These calculated values have been blurred a little, so none is exact

{"compound": "GaN", "space_group": "P63mc", "system": "Be migration by the interstitial mechanism, wurtzite, charge +2", "method": "approximate HSE06", "migration energy for two-dimensional diffusion in the (0 0 1) plane [eV]": 0.73}
{"compound": "hcp Co", "space_group": "P63/mmc", "system": "diffusion of Co-site Sn via Co vacancies", "method": "approximate r2SCAN", "barrier to long-range migration in three dimensions [eV]": 1.13}
{"compound": "β-Si3N4", "space_group": "P63/m", "system": "Sb diffusing interstitially, +1 charge state", "method": "approximate r2SCAN", "migration barrier along [0 0 1] [eV]": 0.11}
{"compound": "wurtzite BeO", "space_group": "P63mc", "system": "vanadium diffusing interstitially, +2 charge state, unpaired electrons: 3", "method": "approximate HSE06", "migration energy for two-dimensional diffusion in the (0 0 1) plane [eV]": 1.38}
{"compound": "zinc-blende InP", "space_group": "F-43m", "system": "Cl diffusing interstitially, +1 charge state", "method": "approximate r2SCAN", "barrier to long-range migration in three dimensions [eV]": 0.67}
{"compound": "tetragonal TiSrO3", "space_group": "I4/mcm", "system": "Sb diffusing interstitially, +5 charge state", "method": "approximate HSE06", "barrier to long-range migration in three dimensions [eV]": 3.73}
{"compound": "YF3", "space_group": "Pnma", "system": "Ge migration by the interstitial mechanism, orthorhombic, charge 0", "method": "approximate r2SCAN", "migration barrier along [0 1 0] [eV]": 0.63}
{"compound": "ZnTe", "space_group": "F-43m", "system": "Cr migration by the interstitial mechanism, zinc-blende, charge 0, unpaired electrons: 4", "method": "approximate r2SCAN", "remark": "The search reached its limit of time before it had tried every likely hop, so a lower path is likelier than usual; In r2SCAN, at the highest saddle, a mostly filled level lies 0.15 eV above the host's conduction edge, so with that method's gap the defect may not hold this charge there; The lowest form's or the saddle's largest moves, in the smaller cell and then in HSE06, add up to over 0.8 Å, so HSE06's value is less sure", "barrier to long-range migration in three dimensions [eV]": 0.83}
{"compound": "fcc Ag", "space_group": "Fm-3m", "system": "diffusion of Ag-site Zn via Ag vacancies", "method": "approximate r2SCAN", "barrier to long-range migration in three dimensions [eV]": 0.73}
{"compound": "bixbyite Sc2O3", "space_group": "Ia-3", "system": "Pt diffusing interstitially, +2 charge state", "method": "approximate HSE06", "barrier to long-range migration in three dimensions [eV]": 1.38}
{"compound": "TiC", "space_group": "Fm-3m", "system": "N migration by the vacancy mechanism, rock-salt, on C's site, paired with a vacancy of C", "method": "approximate r2SCAN", "barrier to long-range migration in three dimensions [eV]": 3.76}